ML-r2SCAN+rVV10 with HSE06 band edges predicts that Al on Ge's site in Sr2GeSe4 [Ama2] (remark: further charges may be stable) has an ε(0/-) − E$_{v}$ of 0.64 eV.
ML-r2SCAN with HSE06 band edges predicts that N on O's site in YB3O6 [Ibam] (remark: further charges may be stable) has an ε(0/-) − E$_{v}$ of 2.80 eV.
ML-DFT-HSE06 gives Ho on the Au site in AuPS$_{4}$ [No. 2] (remark: further charges may be stable; 4f levels left out) an ε(0/-) − E$_{v}$ of 1.69 eV.
ML-DD-RSH-CAM predicts that Ge on the Mo site in strontium molybdate [No. 88] (remark: further charges may be stable) has an ε(0/-) − E$_{v}$ of 3.40 eV.
ML-DD-RSH-CAM gives Tl on the Pb site in PbSn$_{5}$O$_{12}$ [No. 65] (remark: further charges may be stable) an ε(0/-) − E$_{v}$ of 1.80 eV.
ML-DFT-HSE06 predicts that the Sn vacancy in Li$_{4}$SnSe$_{4}$ [No. 62] (remark: further charges may be stable) has an ε(0/-) − E$_{v}$ of 1.89 eV.
ML-r2SCAN with HSE06 band edges predicts that the Te vacancy in AgCdAlTe$_{3}$ [No. 21] (remark: further charges may be stable) has an ε(0/-) − E$_{v}$ of 1.16 eV.
ML-DD-RSH-CAM gives interstitial H in NaInNpCl6 [P-31c] (remark: further charges may be stable) an ε(0/-) − E$_{v}$ of 2.61 eV.
ML-r2SCAN with HSE06 band edges gives Mo on Zr's site in Zr3HfO8 [I-42m] (remark: further charges may be stable) an ε(0/-) − E$_{v}$ of 4.05 eV.
ML-DD-RSH-CAM gives Ho on the Y site in Y$_{2}$Hf$_{2}$O$_{5}$Se$_{2}$ [No. 139] (remark: further charges may be stable; 4f levels left out) an ε(0/-) − E$_{v}$ of 3.31 eV.
ML-DFT-HSE06 predicts that Li on Cd's site in BaCd7Se8 [F-43m] (remark: further charges may be stable) has an ε(0/-) − E$_{v}$ of 0.16 eV.
ML-r2SCAN with HSE06 band edges gives N on the S site in strontium thioaluminate [No. 70] (remark: further charges may be stable) an ε(0/-) − E$_{v}$ of 1.43 eV.
ML-r2SCAN+rVV10 with HSE06 band edges gives N on the Se site in Zn$_{4}$TeSe$_{3}$ [No. 160] (remark: further charges may be stable) an ε(0/-) − E$_{v}$ of 0.06 eV.
ML-DFT-HSE06 gives As on Se's site in CaCdSe2 [I41/amd] (remark: further charges may be stable) an ε(0/-) − E$_{v}$ of 0.59 eV.
ML-r2SCAN with HSE06 band edges predicts that F on the S site in SiS$_{3}$ [No. 113] (remark: further charges may be stable) has an ε(0/-) − E$_{v}$ of 1.73 eV.
ML-r2SCAN with HSE06 band edges predicts that a Te interstitial in Sc$_{2}$Te$_{5}$O$_{13}$ [No. 2] (remark: further charges may be stable) has an ε(0/-) − E$_{v}$ of 2.56 eV.
ML-DD-RSH-CAM gives Na on Ac's site in NaAc(SO4)2 [P-1] (remark: further charges may be stable) an ε(0/-) − E$_{v}$ of 2.55 eV.
ML-DFT-HSE06 gives the O vacancy in FeHf(SO$_{4}$)$_{3}$ [No. 9] (remark: further charges may be stable) an ε(0/-) − E$_{v}$ of 3.35 eV.
ML-r2SCAN with HSE06 band edges gives the Nb vacancy in indium niobate [No. 12] (remark: further charges may be stable) an ε(0/-) − E$_{v}$ of 2.00 eV.
ML-DFT-HSE06 gives I vacancy in Zn8B5N10I [Imma] (remark: further charges may be stable) an ε(0/-) − E$_{v}$ of 3.19 eV.
ML-r2SCAN with HSE06 band edges gives a P interstitial in BAlP$_{2}$ [No. 115] (remark: further charges may be stable) an ε(0/-) − E$_{v}$ of 1.03 eV.
ML-DFT-HSE06 gives Sn on the Bi site in Ba$_{2}$Bi$_{2}$O$_{5}$ [No. 14] (remark: further charges may be stable) an ε(0/-) − E$_{v}$ of 1.68 eV.
ML-DD-RSH-CAM predicts that the Te vacancy in Ba$_{3}$SrTe$_{4}$ [No. 65] (remark: further charges may be stable) has an ε(0/-) − E$_{v}$ of 3.10 eV.
ML-DFT-HSE06 predicts that Ti on Al's site in Al2BiSb [I-42d] (remark: further charges may be stable) has an ε(0/-) − E$_{v}$ of 0.75 eV.
ML-r2SCAN with HSE06 band edges predicts that the S vacancy in MgZnS$_{2}$ [No. 122] (remark: further charges may be stable) has an ε(0/-) − E$_{v}$ of 3.63 eV.
ML-DD-RSH-CAM predicts that the Cu vacancy in Ag$_{2}$CuPS$_{4}$ [No. 82] (remark: further charges may be stable) has an ε(0/-) − E$_{v}$ of 0.14 eV.
ML-DFT-HSE06 predicts that the Ge vacancy in C$_{9}$H$_{7}$NGe$_{4}$Be [No. 15] (remark: further charges may be stable) has an ε(0/-) − E$_{v}$ of 2.03 eV.
ML-r2SCAN+rVV10 with HSE06 band edges predicts that Sn on the Sb site in ScSbSe$_{3}$ [No. 11] (remark: further charges may be stable) has an ε(0/-) − E$_{v}$ of 0.07 eV.
ML-r2SCAN+rVV10 with HSE06 band edges gives O on the I site in bismuth triiodide [No. 148] (remark: further charges may be stable) an ε(0/-) − E$_{v}$ of 0.78 eV.
ML-r2SCAN+rVV10 with HSE06 band edges gives Ag on the O site in PdSe$_{2}$O$_{5}$ [No. 15] (remark: further charges may be stable) an ε(0/-) − E$_{v}$ of 2.02 eV.
ML-DFT-HSE06 gives Mg on Ga's site in GaAl2As3 [Cc] (remark: further charges may be stable) an ε(0/-) − E$_{v}$ of 0.02 eV.